compound, symmetry, system, theory, remark, result
amorphous Al34W53P13, -, -, ML-DFT-r2SCAN, a learned potential made the glass, formation energy 0.1 eV/atom
Na4Tb3HoZn4Se12, Pm, "neutral Tb-site vacancy (V_Tb), Tb-rich", ML-r²SCAN+rVV10, -, formation energy 8.2 eV
La2CeTh3N6O2, R-3m, -, ML-r²SCAN+rVV10, -, bulk modulus 156 GPa
tantalum (110) bonded to Ti-terminated lead titanate (100), -, -, ML-r²SCAN+rVV10 with HSE06 band edges, -, electron barrier 0.3 eV
PdCuZn2, Pmmn, -, ML-DFT-r2SCAN, -, shear modulus 39 GPa
SrCaSi, Pnma, Li-on-Sr substitution (Li_Sr), ML-r²SCAN with HSE06 band edges, further charges may be stable, transition level above valence band (+1/0) 0.0 eV
84.7SiO2–13.3GeO2–2Al2O3 glass (mol%), -, -, ML-DFT-r2SCAN, a learned potential made the glass, static dielectric constant 4.1
"LaAl0.75Sc0.25O3–lead titanate heterointerface, coherently strained to (001)-oriented PrScO3", -, -, an ML model of a dielectric-dependent hybrid+SOC, this method failed a lab check, electron barrier from the first layer into the second -2.4 eV
La6Al8ZnGa4, C2/m, -, ML-DFT-r2SCAN, -, plasma frequency 2.5 eV
Sr15HfO17, Pmm2, -, ML-r²SCAN+rVV10, -, hole mass 2.1 m_e
Ba5Ag2GePtSe3S4, P2_13, -, ML-r²SCAN+rVV10, -, formation energy -1.6 eV per atom
Ge58Ga9Se33 glass, -, -, ML-DFT-r2SCAN, a learned potential made the glass, static dielectric constant 20